## ScCu₂Ga/CdTe(001) stack
ML-r2SCAN results
interface energy: -0.12 J/m²

## CrTeO₄ (space group No. 65)
ML-r2SCAN+U results
mean electron effective mass: 0.62 electron masses

## Cu₂LiPSe₄ (space group No. 68)
ML-HSE06 results
electronic permittivity: 7.21

## PuAcSi₂S₆ (space group No. 148)
ML-r2SCAN results
formation energy: -1.53 eV per atom

## a-Si₂₁.₆Y₁₀.₈Sr₉.₂O₃₈N₂₀.₄
an ML model of a learned potential results
density: 3.86 g/cm³

## Bi2Ta3S6 (space group P63/mcm)
ML-r2SCAN, from the Fermi surface results
mean plasma frequency: 2.63 eV

## Ir₅Ni₃Tm₂(110) slab (space group No. 72)
ML-RPBE results
adsorption energy of N by RPBE: -0.66 eV

## TiK₄O₄ (space group No. 2)
ML-r2SCAN results
bulk modulus: 37.9 GPa

## C21H21OP (space group R3)
ML-HSE06 with spin-orbit coupling where it matters results
mean electron effective mass: 4.8 electron masses

## Fe₅La (space group No. 191)
ML-r2SCAN results
shear modulus: 44.5 GPa

## junction between β-In₀.₂₅Ga₁.₇₅O₃ and β-Al₀.₇₅Ga₁.₂₅O₃ (substrate: β-AlGaO₃(010))
an ML model of a dielectric-dependent hybrid+SOC results
remark: this method failed a lab check
electron barrier from the first layer into the second: 1.13 eV

## a-Ge₂₁.₈₉Ti₆.₃Te₃.₉₈Nb₁O₆₆.₈₃
ML-r2SCAN+rVV10 results
remark: a learned potential made the glass
density: 4.01 g/cm³

## Zn₂Ge₃As₂Se (space group No. 115)
ML-r2SCAN+rVV10 results
formation energy: -0.26 eV per atom

## AuPbAgF₆(100) slab (space group No. 102), from the bulk band edges
ML-r2SCAN results
ionization potential: 6.95 eV

## junction between β-Al₀.₂₅In₀.₂₅Ga₁.₅O₃ and β-AlGaO₃ (substrate: β-Al₀.₇₅Ga₁.₂₅O₃(2̄01))
an ML model of a dielectric-dependent hybrid+SOC results
remark: this method failed a lab check
electron barrier from the first layer into the second: 0.80 eV

## In₁₂Lu₁₅La₂Ca₁₀Li₆ (space group No. 55)
ML-r2SCAN results
plasma frequency: 1.54 eV

## a-In₁₇.₂Hf₈.₁Sn₆.₇W₃.₂O₆₄.₉
ML-r2SCAN+rVV10 results
remark: a learned potential made the glass
density: 7.44 g/cm³

## La₂NiTa₂(310) slab (space group No. 127)
ML-r2SCAN results
work function: 2.90 eV

## Sc₃InN(100) [Pm3̄m] on a ZnTe(110) [F4̄3m] substrate
ML-r2SCAN+rVV10 results
remark: this method failed a lab check
work of separation: 1.34 J/m²

## layered double perovskite CdBi₂Cs₄Cl₁₂
ML-r2SCAN and r2SCAN+rVV10 results
electronic permittivity: 3.20

## BaZr2F10 (space group C2/c), Eu on Zr's site, in the growth that favours it most
ML-r2SCAN with HSE06 band edges results
remark: further charges may be stable
formation energy with Fermi level in mid gap: 0.26 eV

## YRh₂Ge(101) slab (space group No. 62)
ML-r2SCAN results
surface energy: 1.50 J/m²

## CoAl(110)/ZnO(112̄0)
ML-r2SCAN+rVV10 with HSE06 band edges results
electron barrier: -0.10 eV

## AcK₂CsI₆ (space group No. 146)
ML-r2SCAN+rVV10 results
hole mass: 7.7 m_e

## AlInMgO₄ (space group No. 63)
ML-HSE06 results
estimated band gap: 3.84 eV

## CrSbTe3 (space group Pnma)
ML-r2SCAN and r2SCAN+rVV10 results
electronic permittivity: 17.9

## AuAgNaF₆ (space group No. 8)
ML-r2SCAN results
mean electron effective mass: 8.2 electron masses

## AgBeBH₄Cl₂ (space group No. 11)
ML-r2SCAN results
hole mass: 2.80 m_e

## Ti2CrB5 (space group Cmcm)
ML-r2SCAN results
bulk modulus: 260 GPa

## a-GeSiSbTeS (atomic ratio Ge:Si:Sb:Te:S = 9:14:20:28:29)
an ML model of a learned potential results
density: 4.10 g/cm³

## InAlTe₄P₂ (space group No. 112)
ML-r2SCAN+rVV10 results
remark: without LO-TO splitting
highest zone-center phonon frequency: 437 cm⁻¹

## Si3GeC2S2N6 (space group P63), Si on N's site
ML-r2SCAN with HSE06 band edges results
remark: further charges may be stable
transition level above valence band (0/-1): 2.58 eV